Surrogate-model predictions

Q: What does ML-predicted HSE06 give for a complex of Sc substituting for Hf and an extra, interstitial Ni atom in baddeleyite-type HfO2?
A: The binding energy of the pair in charge state -2 is 0.1 eV.

Q: What does surrogate HSE06 give for an extra, interstitial Li atom beside Sb substituting for Zn in InGaZnO4 (P2/m) (an ordered alloy)?
A: The defect-pair binding energy for Sb_Zn(+1) + Li_i(+1) → Sb_Zn–Li_i(+2) is -0.29 eV.

Task: estimate the ML-estimated HSE06 result for Se at a site normally held by O as a nearest neighbour of substitutional Mo on the Ce site in ceria (CeO2) (Fm-3m).
Answer: reaction energy gain for Mo_Ce(+1) + Se_O(0) → Mo_Ce–Se_O(+1) 0.76 eV

Q: What does surrogate HSE06 give for As substituting for O next to a single B atom replacing Mg in MgO (Fm-3m)?
A: The pair binding energy (As_O(+5) + B_Mg(+1) → As_O–B_Mg(+6)) is 1.82 eV.

Q: What does surrogate HSE06 give for the first-neighbour pair formed by Ge at a site normally held by In and a single Mn interstitial in bixbyite In2O3?
A: The defect-pair binding energy for Ge_In(+1) + Mn_i(+1) → Ge_In–Mn_i(+2) is 0.07 eV.

Q: What does ML-estimated HSE06 give for F substituting for O next to Sr replacing a Zr atom in Hf0.5Zr0.5O2 in hafnia's polar orthorhombic form, with Hf and Zr in alternate (001) planes?
A: The defect-pair binding energy for F_O(+1) + Sr_Zr(+1) → F_O–Sr_Zr(+2) is 0.39 eV.

Task: estimate the surrogate HSE06 result for the V_As defect adjacent to the Ca-on-Ga substitution in zinc-blende GaAs.
Answer: binding energy for E_F pinned at the valence band's top 1.53 eV

Q: What does ML-estimated HSE06 give for the 1NN complex of the Zn monovacancy with the C_O substitutional defect in wurtzite ZnO?
A: The binding energy of the +2 complex is 5.16 eV.

Task: estimate the ML-estimated HSE06 result for a Mn_Al substitution paired with Si substituting for Al in wurtzite AlN.
Answer: neutral complex dissociation energy 3.98 eV

Q: What does ML-HSE06 give for substitutional C on the N site as a nearest neighbour of substitutional Zr on the Si site in β-Si3N4 (P63/m)?
A: The binding energy (positive if they attract) (C_N(-1) + Zr_Si(-1) → C_N–Zr_Si(-2)) is -1.01 eV.

Q: What does ML-predicted HSE06 give for the 1NN complex of an extra H atom between lattice sites with Sn on the Si sublattice in SiGe, ordered as zinc blende (the real alloy is random)?
A: The binding energy in the neutral charge state is 0.18 eV.

Task: estimate the estimated HSE06 result for the Al_Si-S_O complex in zircon (ZrSiO4).
Answer: binding energy when E_F lies at the valence band's top 3.1 eV

Task: estimate the ML-predicted HSE06 result for a complex of Be substituting for Mo and Te substituting for S in 2H-MoS2 (P63/mmc).
Answer: fixed-charge binding energy for Be_Mo(-2) + Te_S(0) → Be_Mo–Te_S(-2) 0.55 eV

Q: What does ML-hybrid DFT (HSE06) give for a vacancy of C next to interstitial vanadium (V, which isn't a vacancy) in 3C-SiC (F-43m)?
A: The binding energy (positive if they attract) (between neutral defects) is 3.16 eV.

Q: What does ML-HSE06 give for the O vacancy as a nearest neighbour of Si occupying one O site in m-ZrO2?
A: The binding energy (positive if they attract) (Si_O(+2) + v_O(+2) → Si_O–v_O(+4)) is 0.63 eV.

Q: What does ML-estimated HSE06 give for the Ti_W-Mn_i complex in 2H-WSe2?
A: The binding energy (positive if they attract) (Fermi level at the conduction band's bottom) is 1.13 eV.

Q: What does surrogate HSE06 give for Ga substituting for Sb paired with an O atom at an interstitial site in zinc-blende GaSb?
A: The charge-conserving binding energy for Ga_Sb(0) + O_i(0) → Ga_Sb–O_i(0) is 0.77 eV.

Q: What does ML-HSE06 give for one Cr atom in an interstitial position next to a vacancy on the Si sublattice in silicon?
A: The complex binding energy with E_F at mid-gap is 2.3 eV.

Q: What does ML-estimated HSE06 give for F at a N site paired with Nb substituting for Ga in wurtzite GaN?
A: The binding energy (positive if they attract) (Fermi level at the valence band's top) is -1.85 eV.

Q: What does ML-HSE06 give for Sc on Ga's site next to interstitial H in beta-Ga2O3 (C2/m)?
A: The binding energy (positive if they attract) (Sc_Ga(0) + H_i(+1) → Sc_Ga–H_i(+1)) is 0.09 eV.

Q: What does estimated HSE06 give for a nearest-neighbor pair of interstitial copper and molybdenum on the boron site in zinc-blende BAs?
A: The binding energy (positive if they attract) (Mo_B(+1) + Cu_i(+1) → Mo_B–Cu_i(+2)) is 0.15 eV.

Q: What does estimated HSE06 give for the Ba_Si-C_i pair in alpha-quartz SiO2?
A: The binding energy with pair and constituents neutral is 5.04 eV.

Q: What does ML-predicted HSE06 give for the Cr_i defect and substitutional Al on the In site on neighbouring sites in zinc-blende InP?
A: The pair binding energy (Al_In(0) + Cr_i(+2) → Al_In–Cr_i(+2)) is 0.11 eV.

Q: What does ML-predicted HSE06 give for a nearest-neighbor pair of titanium substituting for silicon and substitutional indium on the silicon sublattice in sinoite (Si2N2O)?
A: The binding energy (positive if they attract) (In_Si(-1) + Ti_Si(-2) → In_Si–Ti_Si(-3)) is -1.06 eV.

Task: estimate the surrogate HSE06 result for Fe on In's site next to Te on As's site in CuAu-I ordered InGaAs2 (P-4m2) (an ordered alloy).
Answer: binding energy of the 0 complex 0.54 eV

Task: estimate the ML-estimated HSE06 result for Cl on the O site next to Li on the Sc site in bixbyite Sc2O3.
Answer: pair binding energy at total charge +3 1.86 eV

Task: estimate the surrogate HSE06 result for a strontium atom occupying a boron site next to an extra, interstitial hydrogen atom in hexagonal BN.
Answer: complex binding energy with E_F at the valence band's top 1.23 eV

Task: estimate the ML-estimated HSE06 result for interstitial Na and the Al_Sn substitutional defect on neighbouring sites in cassiterite (SnO2).
Answer: E_B (neutral) 2.81 eV

Q: What does estimated HSE06 give for Ga on the C sublattice in the first coordination shell of the Ni interstitial in diamond?
A: The charge-neutral pair binding energy is 3.22 eV.

Q: What does estimated HSE06 give for Se on O's site next to interstitial K in hexagonal La2O3 (P-3m1)?
A: The binding energy (positive if they attract) (Se_O(0) + K_i(+1) → Se_O–K_i(+1)) is 0.17 eV.

Q: What does surrogate HSE06 give for a complex of a Cl atom at an interstitial site and a Fe_i interstitial in θ-Al2O3?
A: The energy lowering upon pairing, Cl_i(+1) + Fe_i(+2) → Cl_i–Fe_i(+3) is -0.52 eV.

Q: What does surrogate HSE06 give for a single Na interstitial paired with the Hf-on-Ge substitution at nearest-neighbour distance in quartz-type GeO2?
A: The energy gain upon Hf_Ge(0) + Na_i(+1) → Hf_Ge–Na_i(+1) is 0.22 eV.